Estimated by a model fitted to DFT

Compound  Method  Work of separation [J/m²]
TiSe2 (0001) [P-3m1]/Nb4N5 (100) [I4/m] junction  surrogate r2SCAN+rVV10  1.05
CuFeO2 (01-12) [R-3m]/MnO2 (110) [P4_2/mnm] junction  surrogate r2SCAN+rVV10  1.66
TiW (111) [Fd-3m] [bcc (111)]/LaCu2 (10-10) [P6/mmm] junction  surrogate r2SCAN+rVV10  4.18
WS2 (0001) [P6_3/mmc]/BaTe3 (101) [P-42_1m] junction  surrogate r2SCAN+rVV10  0.26